Task: estimate the ML-r²SCAN+rVV10 with HSE06 band edges result for the NaTaO3(010)–RuAl(110) interface.
Answer: φ_Bn 0.4 eV

Task: estimate the ML-r²SCAN+rVV10 with HSE06 band edges result for Pt(001) on TiO2(001) (anatase structure).
Answer: φ_Bn 0.7 eV